Surrogate-model predictions for materials that may not exist.

When a Hf$_{2}$Ni/AlGaSb$_{2}$(001) stack is calculated with ML-DFT-r2SCAN, the interface energy per unit area is 0.3 J/m2. When a-Sb$_{20}$Si$_{16}$As$_{16}$Te$_{35}$Se$_{13}$ is calculated with an ML model of a learned potential, the mass density is 4.8 g cm⁻³. When Sr5GaSiBi8As (space group P3m1) is calculated with ML-r2SCAN+rVV10, the ΔH$_{f}$ is -0.6 eV per atom. When neutral $\mathrm{Va_{Se}}$ in RbRhSe (space group P2$_{1}$/c) (in the selenium-rich limit) is calculated with ML-DFT-r2SCAN, the E$_{form}$ is 3.8 eV.